Surrogate-model predictions

Formula  Functional  Remark  Result
PtO2(100) with a Cs2GeF6(111) overlayer  estimated r2SCAN+rVV10  -  interface separation energy 0.27 J/m²
Sc2S3(001) with a NdZn(110) overlayer  estimated r2SCAN+rVV10  this method failed a lab check: work of separation  interface separation energy 1.62 J/m²
LaNbO4(010) with a Ta3N5(110) overlayer  estimated r2SCAN+rVV10  -  interface separation energy 1.26 J/m²
Y2BiO2(101) with a Pd(110) overlayer  estimated r2SCAN+rVV10  -  interface separation energy 2.42 J/m²
Im-3m Mo(100) on Fd-3m Ti2C(100)  estimated r2SCAN+rVV10  -  interface separation energy 5.76 J/m²
ZrSe2(0001) with an YPd3(111) overlayer  estimated r2SCAN+rVV10  this method failed a lab check: work of separation  interface separation energy 1.34 J/m²
body-centered cubic W(110) with a Ru2Si(010) overlayer  estimated r2SCAN+rVV10  -  interface separation energy 5.48 J/m²
P4/nmm LaOF(100) on P-43m Cu3TaSe4(110)  estimated r2SCAN+rVV10  -  interface separation energy 0.92 J/m²
LiZn(100) with an Ir(110) overlayer  estimated r2SCAN+rVV10  -  interface separation energy 3.87 J/m²
ScSi(001) with a CoGe(110) overlayer  estimated r2SCAN+rVV10  -  interface separation energy 2.99 J/m²
hexagonal Co(10-10) with an AuSn(10-11) overlayer  estimated r2SCAN+rVV10  -  interface separation energy 2.81 J/m²
I4/mmm In(101) on P4/nmm BaHI(001)  estimated r2SCAN+rVV10  this method failed a lab check: work of separation  interface separation energy 0.25 J/m²
LuTaO4(010) with a CuGaSe2(101) overlayer  estimated r2SCAN+rVV10  -  interface separation energy 0.36 J/m²
hexagonal Si3N4(10-10) with a SnSb2Te4(0001) overlayer  estimated r2SCAN+rVV10  -  interface separation energy 0.72 J/m²
CeO2(111) with a LaLuO3(100) overlayer  estimated r2SCAN+rVV10  -  interface separation energy 1.63 J/m²
Pm-3m Pd3Sn(110) on Fd-3m MgAl2O4(100)  estimated r2SCAN+rVV10  this method failed a lab check: work of separation  interface separation energy 1.32 J/m²
SiS2(110) with a CaGeN2(001) overlayer  estimated r2SCAN+rVV10  -  interface separation energy 0.38 J/m²
NbAs(101) with a cubic La(111) overlayer  estimated r2SCAN+rVV10  -  interface separation energy 3.02 J/m²
interface between Na(110) and Pd2Si(0001)  estimated r2SCAN+rVV10  this method has passed no lab check, and failed one on pairs that react  work of interfacial separation per unit area 1.49 J/m²
CaO(100) with a Ti5Se4(100) overlayer  estimated r2SCAN+rVV10  this method failed a lab check: work of separation  interface separation energy 0.3 J/m²
Al(100) with a MoB(001) overlayer  estimated r2SCAN+rVV10  -  interface separation energy 3.26 J/m²
t-HfO2(001) with a GeS(100) overlayer  estimated r2SCAN+rVV10  -  interface separation energy 0.36 J/m²
interface between CuPd(110) and Ta-terminated Ta2B(001)  estimated r2SCAN+rVV10  this method has passed no lab check, and failed one on pairs that react  work of interfacial separation per unit area 4.68 J/m²
FeNi3(111) with a Cu2SnTe3(101) overlayer  estimated r2SCAN+rVV10  -  interface separation energy 1.99 J/m²
Cu3Al(100) with a TaGe2(0001) overlayer  estimated r2SCAN+rVV10  -  interface separation energy 2.89 J/m²
RbCl(110) with a KTaO3(110) overlayer  estimated r2SCAN+rVV10  -  interface separation energy 0.5 J/m²
InGaSb2(001) [zincblende (100)] with a cubic GaN(100) overlayer  estimated r2SCAN+rVV10  -  interface separation energy 2.73 J/m²
NdB3O6(10-1) with a ScAl3(100) overlayer  estimated r2SCAN+rVV10  this method failed a lab check: work of separation  interface separation energy 0.9 J/m²
CrB(010) with a rock-salt NbN(100) overlayer  estimated r2SCAN+rVV10  -  interface separation energy 3 J/m²
MoSi2(101) with a WC(11-20) overlayer  estimated r2SCAN+rVV10  -  interface separation energy 3.76 J/m²
PdSb2(111) with a Re(10-10) overlayer  estimated r2SCAN+rVV10  -  interface separation energy 2.89 J/m²
CaAg(001) with a PaN(111) overlayer  estimated r2SCAN+rVV10  -  interface separation energy 1.92 J/m²